1. I41/amd YSi2(001) on I4/mmm Bi2O2Se(101): ML-r²SCAN+rVV10 (remark: this method failed a lab check) work of separation 0.91 J/m²
2. trigonal CdAs2O6(10-10) covered by fcc Cu(110): ML-r²SCAN+rVV10 (remark: this method failed a lab check) work of separation 1.70 J/m²
3. Pbcn Mo2C(101) on Pm-3m LaMg(110): ML-r²SCAN+rVV10 (remark: this method failed a lab check) work of separation 3.09 J/m²
4. orthorhombic MoO3(100) covered by cubic PtSn2(111): ML-r²SCAN+rVV10 (remark: this method failed a lab check) work of separation 0.58 J/m²
5. tetragonal CuGaSe2(110) covered by cubic AlP(110), coincidence cell 2: ML-r²SCAN+rVV10 (remark: this method failed a lab check) work of separation 1.73 J/m²
6. cubic GaAs(110) covered by hexagonal NbN(10-10): ML-r²SCAN+rVV10 (remark: this method failed a lab check) work of separation 0.60 J/m²
7. trigonal ZrSe2(0001) covered by rhombohedral GeSb2Te4(0001), coincidence cell 2: ML-r²SCAN+rVV10 (remark: this method failed a lab check) work of separation 0.28 J/m²
8. Cmcm CsCuO(100) on R-3c NaNO3(10-14): ML-r²SCAN+rVV10 (remark: this method failed a lab check) work of separation 0.37 J/m²
9. Fd-3m YIr2(110) on Fm-3m LaSe(100): ML-r²SCAN+rVV10 (remark: this method failed a lab check) work of separation 2.42 J/m²
10. hexagonal Ho(0001) covered by hexagonal MoTe2(0001): ML-r²SCAN+rVV10 (remark: this method failed a lab check) work of separation 1.50 J/m²
11. trigonal SrZn2As2(0001) covered by tetragonal TeO2(100): ML-r²SCAN+rVV10 (remark: this method failed a lab check) work of separation 0.57 J/m²
12. P-3m1 CaI2(0001) on I41/amd ZrSiO4(110): ML-r²SCAN+rVV10 (remark: this method failed a lab check) work of separation 0.19 J/m²